Surrogate-model predictions

estimated HSE run on alpha-quartz SiO2 (space group P3221), interstitial K next to interstitial K finished: binding energy of the complex (n-type limit, EF = Ec, isolated defects minus complex) = -0.3 eV
surrogate HSE run on monoclinic HfO2, Ba at the Hf position next to a Hf vacancy defect finished: binding energy of the complex (Ba_Hf^{0} + Vac_Hf^{0} ⇌ (Ba_Hf–Vac_Hf)^{0}, isolated defects minus complex) = 2.66 eV
surrogate HSE run on cubic diamond (C), N on a lattice site next to interstitial Co finished: binding energy of the complex (n-type limit, EF = Ec, isolated defects minus complex) = 2.1 eV
ML-estimated HSE run on α-Al2O3, F at the O position next to a native Al interstitial finished: binding energy of the complex (F_O^{+} + Al_i^{3+} ⇌ (F_O–Al_i)^{4+}, isolated defects minus complex) = -1.2 eV
surrogate HSE run on diamond cubic Si, B on a lattice site next to interstitial N finished: binding energy of the complex (neutral pair from neutral constituents, isolated defects minus complex) = 1.73 eV
surrogate HSE run on bixbyite In2O3 (space group Ia-3), Si on O's site next to interstitial Fe finished: binding energy of the complex (Si_O^{4+} + Fe_i^{2+} ⇌ (Si_O–Fe_i)^{6+}, isolated defects minus complex) = -1.51 eV
ML-predicted HSE run on zinc-blende GaAs (space group F-43m), C on Ga's site next to interstitial Co finished: binding energy of the complex (EF = Ev + Eg/2, isolated defects minus complex) = -0.14 eV
surrogate HSE run on hexagonal GaN, Mg at the Ga position next to Zr at the Ga position finished: binding energy of the complex (EF = Ev + Eg/2, isolated defects minus complex) = 0.54 eV